Surrogate-model predictions for real and hypothetical materials (not simulated directly)

ML-r2SCAN+rVV10 run on Mg3Be3ZnCdHg2Se10 (P21, no. 4), T = 300 K finished: k_L (no isotope scattering) = 1.86 W m⁻¹ K⁻¹
ML-DFT (r2SCAN) run on MgBPO5 (P3221, no. 154) finished: Tr(κ_L)/3 of the isotopically pure material at 300 K (BTE, r2SCAN functional) = 5.0 W m⁻¹ K⁻¹
ML-DFT (r2SCAN) run on Ga2CoP3 (Cm, no. 8) finished: Tr(κ_L)/3 of the isotopically pure material at 300 K (BTE, r2SCAN functional) = 45 W m⁻¹ K⁻¹
ML-DFT (r2SCAN) run on Cs2O2 (P-6m2, no. 187), T = 300 K finished: k_L (no isotope scattering) = 1.51 W m⁻¹ K⁻¹
ML-DFT (r2SCAN) run on HfPt2Be8 (R3m, no. 160), T = 300 K finished: k_L (no isotope scattering) = 7.6 W m⁻¹ K⁻¹
ML-DFT (r2SCAN) run on SrZr(PO4)2 (P-1, no. 2), T = 300 K finished: k_L (no isotope scattering) = 1.95 W m⁻¹ K⁻¹
ML-DFT (r2SCAN) run on Fe2TiO5 (P63/mmc, no. 194) finished: Tr(κ_L)/3 of the isotopically pure material at 300 K (BTE, r2SCAN functional) = 8.5 W m⁻¹ K⁻¹
ML-DFT (r2SCAN) run on SrBi2GeO6 (R3), at 300 K finished: k_L (no isotope scattering) = 1.59 W m⁻¹ K⁻¹
ML-DFT (r2SCAN) run on WMoO6 (R3, no. 146), temperature: 300 finished: Tr(κ_L)/3 of the isotopically pure material at 300 K (BTE, r2SCAN functional) = 4.8 W m⁻¹ K⁻¹
ML-r2SCAN+rVV10 run on Ge2SiSe6 (Ibam, no. 72), temperature: 300 finished: Tr(κ_L)/3 of the isotopically pure material at 300 K (BTE, r2SCAN functional) = 1.59 W m⁻¹ K⁻¹
ML-r2SCAN+U run on BaSr2Cr2O8 (C2, no. 5), T = 300 K finished: k_L (no isotope scattering) = 1.36 W m⁻¹ K⁻¹
ML-DFT (r2SCAN) run on Nd2Ag2O2TeSe (P4mm, no. 99), T = 300 K finished: k_L (no isotope scattering) = 1.58 W m⁻¹ K⁻¹
ML-r2SCAN+U+rVV10 run on TlFeS3 (Pnma, no. 62), T = 300 K finished: k_L (no isotope scattering) = 1.09 W m⁻¹ K⁻¹
ML-DFT (r2SCAN) run on Cd2SeTe (P21/c, no. 14) finished: Tr(κ_L)/3 of the isotopically pure material at 300 K (BTE, r2SCAN functional) = 1.66 W m⁻¹ K⁻¹
ML-DFT (r2SCAN) run on CuRh(SeO4)2 (C2/m) finished: Tr(κ_L)/3 of the isotopically pure material at 300 K (BTE, r2SCAN functional) = 2.13 W m⁻¹ K⁻¹
ML-DFT (r2SCAN) run on CdBeSe2 (I-42d), temperature: 300 finished: Tr(κ_L)/3 of the isotopically pure material at 300 K (BTE, r2SCAN functional) = 7.6 W m⁻¹ K⁻¹
ML-r2SCAN+U run on SrCo3(As2O7)2 (P21/c, no. 14), T = 300 K finished: k_L (no isotope scattering) = 2.59 W m⁻¹ K⁻¹
ML-DFT (r2SCAN) run on Lu2PbSe5 (Imm2, no. 44), temperature: 300 finished: Tr(κ_L)/3 of the isotopically pure material at 300 K (BTE, r2SCAN functional) = 1.72 W m⁻¹ K⁻¹
ML-DFT (r2SCAN) run on SrTiSi2O7 (Cmcm, no. 63), T = 300 K finished: k_L (no isotope scattering) = 4.0 W m⁻¹ K⁻¹
ML-DFT (r2SCAN) run on GaBTe3 (Cc) finished: Tr(κ_L)/3 of the isotopically pure material at 300 K (BTE, r2SCAN functional) = 4.9 W m⁻¹ K⁻¹
ML-DFT (r2SCAN) run on Zn3Ga2Hg3Sb16S32 (R3m, no. 160), T = 300 K finished: k_L (no isotope scattering) = 0.69 W m⁻¹ K⁻¹
ML-DFT (r2SCAN) run on TbBO3 (Pna21, no. 33) finished: Tr(κ_L)/3 of the isotopically pure material at 300 K (BTE, r2SCAN functional) = 4.5 W m⁻¹ K⁻¹
ML-DFT (r2SCAN) run on Ba2La2CeTlO8 (P63, no. 173), T = 300 K finished: k_L (no isotope scattering) = 1.46 W m⁻¹ K⁻¹
ML-DFT (r2SCAN) run on Li2AgF4 (C2/c, no. 15), T = 300 K finished: k_L (no isotope scattering) = 2.70 W m⁻¹ K⁻¹
ML-DFT (r2SCAN) run on MgVO3Br (Pnma) finished: Tr(κ_L)/3 of the isotopically pure material at 300 K (BTE, r2SCAN functional) = 2.39 W m⁻¹ K⁻¹
ML-r2SCAN+rVV10 run on Ca2La2Al2As2Se7 (R3m, no. 160) finished: Tr(κ_L)/3 of the isotopically pure material at 300 K (BTE, r2SCAN functional) = 1.60 W m⁻¹ K⁻¹
ML-r2SCAN+rVV10 run on Ba3AsN (Pnma, no. 62), temperature: 300 finished: Tr(κ_L)/3 of the isotopically pure material at 300 K (BTE, r2SCAN functional) = 0.89 W m⁻¹ K⁻¹
ML-DFT (r2SCAN) run on Pr2SnO4(CN2) (P2/c, no. 13) finished: Tr(κ_L)/3 of the isotopically pure material at 300 K (BTE, r2SCAN functional) = 2.56 W m⁻¹ K⁻¹
ML-DFT (r2SCAN) run on TlRh(SO4)2 (C2/m, no. 12), T = 300 K finished: k_L (no isotope scattering) = 1.20 W m⁻¹ K⁻¹
ML-r2SCAN+rVV10 run on MgSe (P63mc), temperature: 300 finished: Tr(κ_L)/3 of the isotopically pure material at 300 K (BTE, r2SCAN functional) = 25.7 W m⁻¹ K⁻¹
ML-r2SCAN+rVV10 run on MgIn2Se2I2 (R-3m, no. 166) finished: Tr(κ_L)/3 of the isotopically pure material at 300 K (BTE, r2SCAN functional) = 4.1 W m⁻¹ K⁻¹
ML-DFT (r2SCAN) run on CdMn2S3 (Cc, no. 9), T = 300 K finished: k_L (no isotope scattering) = 7.9 W m⁻¹ K⁻¹